Surrogate-model predictions for real and hypothetical materials (not calculations)

RbNaBeCl₄ [#11] by ML-r²SCAN+SOC → SOC-corrected r2SCAN band gap 6.19 eV
Mg₃MoO₆ [#12] by ML-r²SCAN+SOC → SOC-corrected r2SCAN band gap 2.51 eV
K₂SrHfPoBr₁₂ [#87] by ML-r²SCAN+SOC → SOC-corrected r2SCAN band gap 2.48 eV
Sc₂O₂S [#70] by ML-r²SCAN+SOC → SOC-corrected r2SCAN band gap 2.67 eV
Tl₃P₈S₆I₇Br₁₂ [#5] by ML-r²SCAN+SOC → SOC-corrected r2SCAN band gap 1.98 eV
Sn₂OH₄ [#9] by ML-r²SCAN+SOC → SOC-corrected r2SCAN band gap 2.34 eV
Ba₃(BO₃)P [#194] by ML-r²SCAN+SOC → SOC-corrected r2SCAN band gap 1.80 eV
K3Na3SnI8 [R-3m] by ML-r²SCAN+SOC → SOC-corrected r2SCAN band gap 2.97 eV